Machine-learning estimates, not calculations

Task: estimate the ML-predicted HSE06 result for a nearest-neighbor pair of interstitial cobalt and a vacancy on the silicon site in 4H-SiC (remark: shallow levels aren't counted).
Answer: charge transition level (0/-1) below the conduction band minimum 1.31 eV

Q: What does ML-predicted HSE06 give for the Si_Ga-Li_i pair in zinc-blende GaAs?
A: The energy lowering upon pairing, Si_Ga(+1) + Li_i(+1) → Si_Ga–Li_i(+2) is -0.38 eV.

Q: What does ML-HSE06 give for the 0 state of Fe(Zr) diffusing via V(Zr) in ZrO2 (tetragonal)?
A: The diffusion barrier is 3.34 eV.

Task: estimate the estimated HSE06 result for the Ta-on-Hf substitution paired with the C_Si substitutional defect at nearest-neighbour distance in HfSiO4 (space group I41/amd) (remark: shallow levels aren't counted).
Answer: transition level for -2/-3 relative to the VBM 6.48 eV

Task: estimate the estimated HSE06 result for the 1NN complex of a single Zr atom replacing Mo with a single Mg atom replacing Mo in bulk 2H-MoS2 (remark: shallow levels aren't counted).
Answer: location of ε(-1/-2) above the valence band edge 0.26 eV

Task: estimate the ML-predicted r2SCAN result for phosphorus migration by the vacancy mechanism in TiN (space group Fm-3m) (rock-salt, on Ti's site, paired with a vacancy of Ti).
Answer: migration barrier 3.63 eV

Q: What does surrogate HSE06 give for Ca at a site normally held by In as a nearest neighbour of a single Mo atom replacing In in bixbyite In2O3?
A: The binding energy of the complex formed via Ca_In(-1) + Mo_In(+3) → Ca_In–Mo_In(+2) is 1.37 eV.

Q: What does ML-estimated HSE06 give for the 1NN complex of the Cr_i defect with one P atom in place of a host Al atom in zinc-blende AlAs?
A: The neutral complex dissociation energy is 0.95 eV.

Task: estimate the surrogate HSE06 result for one N atom in place of a host O atom directly beside a single La atom replacing Y in cubic Y2O3 (space group Ia-3).
Answer: binding energy in the neutral charge state 0.11 eV

Task: estimate the ML-estimated HSE06 result for a complex of Se on the O site and Y at a Hf site in HfZrO4 (space group Pc) (an ordered alloy).
Answer: fixed-charge binding energy for Se_O(+6) + Y_Hf(+1) → Se_O–Y_Hf(+7) 1.39 eV

Task: estimate the estimated HSE06 result for the Mn_Al-Zn_Al pair in wurtzite AlN (space group P63mc).
Answer: reaction energy gain for Mn_Al(-1) + Zn_Al(-1) → Mn_Al–Zn_Al(-2) -0.53 eV

Task: estimate the surrogate HSE06 result for substitutional Fe on the Al sublattice next to an extra, interstitial O atom in alpha-Al2O3 (space group R-3c) (remark: shallow levels aren't counted).
Answer: charge transition level (-1/-2) below the conduction band minimum 3.97 eV

Q: What does ML-HSE06 give for Fe on the Mg sublattice and a vacant O site on neighbouring sites in rock-salt MgO?
A: The stabilization energy of the pair in Fe_Mg(+1) + v_O(+1) → Fe_Mg–v_O(+2) is -0.23 eV.

Q: What does ML-HSE06 give for a nearest-neighbor pair of Sc in place of one Be atom and Mg replacing a Be atom in wurtzite BeO (remark: shallow levels aren't counted)?
A: The ε(+1/-1) − E_V is 7.53 eV.

Q: What does ML-HSE06 give for Cd on Hf's site next to S on O's site in monoclinic HfO2 (remark: shallow levels aren't counted)?
A: The +4/+2 level relative to the VBM is 1.36 eV.

Q: What does estimated HSE06 give for the Sc_Sn-V_Sn pair in rutile SnO2 (space group P42/mnm)?
A: The binding energy evaluated at the valence band's top is 2.1 eV.

Task: estimate the surrogate HSE06 result for a nearest-neighbor pair of calcium at a cerium site and calcium replacing a cerium atom in ceria (CeO2).
Answer: pair binding energy (Ca_Ce(-2) + Ca_Ce(0) → Ca_Ce–Ca_Ce(-2)) 0.75 eV

Task: estimate the ML-estimated HSE06 result for the N interstitial directly beside Hf on the Si sublattice in α-quartz SiO2 (remark: shallow levels aren't counted).
Answer: E(+1/0) − E_VBM 2.64 eV

Task: estimate the ML-predicted HSE06 result for the Ti_Si-Cr_i pair in diamond cubic Si (space group Fd-3m).
Answer: binding energy (Fermi level at the valence band's top) 0.34 eV

Task: estimate the surrogate HSE06 result for the Nb_Ga-Ni_i complex in wurtzite GaN (space group P63mc).
Answer: charge-conserving binding energy for Nb_Ga(+2) + Ni_i(+1) → Nb_Ga–Ni_i(+3) -0.99 eV

Task: estimate the ML-HSE06 result for N_int in the +2 charge state in GaP (zinc-blende).
Answer: rate-limiting migration barrier 1.6 eV

Q: What does surrogate HSE06 give for a nearest-neighbor pair of a Mg atom occupying a B site and Ca replacing a B atom in cubic BN?
A: The pair binding energy at total charge +1 is 1.49 eV.

Task: estimate the ML-estimated HSE06 result for interstitial O paired with a single Li interstitial at nearest-neighbour distance in hexagonal La2O3 (remark: shallow levels aren't counted).
Answer: energy of the +1/-1 transition below the conduction band bottom 3.33 eV

Task: estimate the ML-HSE06 result for a cadmium atom occupying a silicon site beside boron on the silicon site in orthorhombic Si2N2O.
Answer: complex binding energy with E_F at mid-gap -1.04 eV